Formula & Symmetry & Case & Functional & Remark & Result \\
\hline
Na$_{2}$Ga$_{2}$SeS$_{3}$ & C2 & Cr incorporated on the Ga sublattice & ML-DD-RSH-CAM & further charges may be stable & transition level above valence band (0/-1) 2.31 eV \\
Pm-3m NiAl(110) on Pm-3m KZnF3(100) & - & - & ML-r2SCAN+rVV10 with HSE06 band edges & this method failed a lab check & electron barrier 2.33 eV \\